Estimates, from a fitted model

The tabulated ML-estimated thermal conductivity of Ag$_9$RbS$_5$ is 0.272 W/mK.

Take the ML-estimated thermal conductivity of PrSbS$_2$O to be 0.73 W/mK.

Note that the room-temperature ML-estimated thermal conductivity k of VH2SNF10 is 2.02 W/(m K).

In RuO$_{0.21}$S$_{1.79}$ the ML-estimated thermal conductivity is 9.5 W/(m K) at room temperature.

OK so Cd$_5$Cr$_4$Se$_{11}$ has an ML-estimated thermal conductivity of 1.05 W/(m K).

Under ambient conditions, PbRb$_4$Cl$_6$ has an ML-estimated thermal conductivity κ of 0.63 W m⁻¹ K⁻¹.

Using RuCaO$_4$? Its ML-estimated thermal conductivity is 2.96 W/(m K).

The ML-estimated thermal conductivity of NiPdSb equals 47.1 W/m·K.